According to ML-r2SCAN+rVV10 with HSE06 band edges, P63/mmc V2AlC(0001) on I-42d AgInTe2(001) (remark: this method failed a lab check) has an electron Schottky barrier of 0.44 eV.

At the ML-r2SCAN+rVV10 with HSE06 band edges level, a tetragonal TiH2(101)/tetragonal BaCu2O2(112) stack (remark: this method failed a lab check) shows an electron Schottky barrier of 0.60 eV.

According to ML-r2SCAN+rVV10 with HSE06 band edges, an orthorhombic ZrGe2(010)/hexagonal CaAgP(10-10) stack (remark: this method failed a lab check) has an electron Schottky barrier of 0.01 eV.

At the ML-r2SCAN+rVV10 with HSE06 band edges level, an antifluorite Ir2P(111)/mullite-type Bi2Al4O9(100) stack, lattice match 3 (remark: this method failed a lab check) shows an electron Schottky barrier of 2.25 eV.

According to ML-r2SCAN+rVV10 with HSE06 band edges, a cubic TiW(110) [bcc (110)]/rhombohedral MoS2(0001) stack (remark: this method failed a lab check) has an electron Schottky barrier of 0.65 eV.

According to ML-r2SCAN+rVV10 with HSE06 band edges, a hexagonal close-packed Lu(10-10)/monoclinic TiS3(001) stack (remark: this method failed a lab check) has an electron Schottky barrier of -0.01 eV.

According to ML-r2SCAN+rVV10 with HSE06 band edges, P63/mmc Sr(0001) on P-43m Cu3TaTe4(110) (remark: this method failed a lab check) has an electron Schottky barrier of 0.44 eV.

At the ML-r2SCAN+rVV10 with HSE06 band edges level, a cubic FeCo(110)/cubic CdS(100) stack (remark: this method failed a lab check) shows an electron Schottky barrier of 0.69 eV.